Output of a DFT surrogate for known or invented materials (not simulated directly).

Calculations on As₁₆Ba₄Ga₃Ge₉Pu₆Sr₂ [P3̄m1] with ML-r²SCAN (remark: probably metallic, and in good metals electrons carry most of the heat) yield a minimal lattice thermal conductivity (k_min) of 0.517 W/(m·K).